Estimates for ideal, clean interfaces

ML-estimated r²SCAN+rVV10 run on Fd-3m ZnCr2O4(100) on Pm-3m RbAu(100) finished: interfacial work of separation = 1.83 J/m^2
ML-estimated r²SCAN+rVV10 run on Cu3Ge(100) [Pmmn]/Nb3Se4(11-20) [P63/m] interface finished: interfacial work of separation = 1.11 J/m^2
ML-estimated r²SCAN+rVV10 run on CoPt(101) [P4/mmm]/Ca2V2O7(001) [P-1] interface (remark: this method failed a lab check: work of separation) finished: interfacial work of separation = 0.93 J/m^2
ML-estimated r²SCAN+rVV10 run on P63/mmc Ti2AlN(10-10) on P-6m2 WN(10-10) finished: interfacial work of separation = 2.12 J/m^2
ML-estimated r²SCAN+rVV10 run on RuO2(100) [P42/mnm]/Hf3AlN(010) [Cmcm] interface finished: interfacial work of separation = 5.73 J/m^2
ML-estimated r²SCAN+rVV10 run on AuZn(100) [Pm-3m]/ZrB12(110) [Fm-3m] interface finished: interfacial work of separation = 3.04 J/m^2
ML-estimated r²SCAN+rVV10 run on Fm-3m Co(100) on P63/mmc NbSe2(0001) finished: interfacial work of separation = 1.76 J/m^2
ML-estimated r²SCAN+rVV10 run on TiTe2(0001) [P-3m1]/Ni2B(101) [I4/mcm] interface finished: interfacial work of separation = 1.45 J/m^2
ML-estimated r²SCAN+rVV10 run on SrGa2Te4(010) [Cccm]/OsSb2(010) [Pnnm] interface finished: interfacial work of separation = 0.44 J/m^2
ML-estimated r²SCAN+rVV10 run on Na(111) [Im-3m]/CoPt(101) [P4/mmm] interface finished: interfacial work of separation = 1.76 J/m^2
ML-estimated r²SCAN+rVV10 run on Co2FeAl(111) [Fm-3m]/CaAgP(10-10) [P-62m] interface (remark: this method failed a lab check: work of separation) finished: interfacial work of separation = 3.26 J/m^2
ML-estimated r²SCAN+rVV10 run on WC(11-20) [P-6m2]/TiSi2(010) [Fddd] interface finished: interfacial work of separation = 4.07 J/m^2
ML-estimated r²SCAN+rVV10 run on Ru(0001) [P63/mmc]/SrHBr(001) [P4/nmm] interface (remark: this method failed a lab check: work of separation) finished: interfacial work of separation = 0.56 J/m^2
ML-estimated r²SCAN+rVV10 run on Nb3Si2(110) [P4/mbm]/Sr2Nb2O7(010) [Cmc21] interface (remark: this method failed a lab check: work of separation) finished: interfacial work of separation = 1.28 J/m^2
ML-estimated r²SCAN+rVV10 run on Ta(110)/YSi(010) interface (remark: this method has passed no lab check, and failed one on pairs that react) finished: interfacial work of separation = 2.45 J/m^2
ML-estimated r²SCAN+rVV10 run on Im-3m Ta(111) on Fm-3m Pd(111) finished: interfacial work of separation = 4.91 J/m^2
ML-estimated r²SCAN+rVV10 run on Im-3m Mo(110) on Pm-3n Mo3Ge(100) finished: interfacial work of separation = 4.6 J/m^2
ML-estimated r²SCAN+rVV10 run on Zn(0001)/ZnGa2O4(001) interface (remark: this method failed a lab check: a work of adhesion's change between two substrates) finished: interfacial work of separation = 1.07 J/m^2
ML-estimated r²SCAN+rVV10 run on Ni3S2(10-11) [R32]/YGe(111) [Cmcm] interface finished: interfacial work of separation = 1.8 J/m^2
ML-estimated r²SCAN+rVV10 run on CuAu3(110) [Pm-3m]/OsAl2(110) [I4/mmm] interface (remark: this method failed a lab check: work of separation) finished: interfacial work of separation = 2.83 J/m^2
ML-estimated r²SCAN+rVV10 run on YGe3(010) [Cmcm]/Li2O(111) [Fm-3m] interface (remark: this method failed a lab check: work of separation) finished: interfacial work of separation = 0.83 J/m^2
ML-estimated r²SCAN+rVV10 run on V(110)/NiSi(210) interface (remark: this method has passed no lab check, and failed one on pairs that react) finished: interfacial work of separation = 4.43 J/m^2
ML-estimated r²SCAN+rVV10 run on Fm-3m Co2MnGa(110) on I4/m Ti4O5(100) finished: interfacial work of separation = 2.83 J/m^2
ML-estimated r²SCAN+rVV10 run on CoAsS(010) [Pca21]/La3TaO7(100) [Cmcm] interface finished: interfacial work of separation = 0.67 J/m^2